Surrogate-model predictions

## P6/mmm TaB2(10-12) on P6/mmm TiB2(10-12)
surrogate r²SCAN+rVV10 results
work of separation: 7.2 J/m²

## I41/amd GdVO4(100) on R-3m KLaO2(0001)
surrogate r²SCAN+rVV10 results
work of separation: 0.6 J/m²

## MnAs(10-10) deposited on Li3Sb(100)
surrogate r²SCAN+rVV10 results
remark: this method failed a lab check: work of separation
work of separation: 1 J/m²

## HfMo2(111) deposited on CdAs2(100)
surrogate r²SCAN+rVV10 results
remark: this method failed a lab check: work of separation
work of separation: 3.3 J/m²